Machine-learning estimates for possibly hypothetical materials:

When Ca in Cu at 650 K is calculated with ML-r²SCAN, the free energy of segregation to grain boundaries is -1.36 eV.
We ran ML-r²SCAN on Mo with N in solid solution (550 K) and found that its free energy of segregation to grain boundaries is -2.17 eV.
We ran ML-r²SCAN on Ni with P in solid solution (650 K) and found that its free energy of segregation to grain boundaries is -1.03 eV.
We ran ML-r²SCAN on Mo with Te in solid solution (400 K) and found that its free energy of segregation to grain boundaries is -1.39 eV.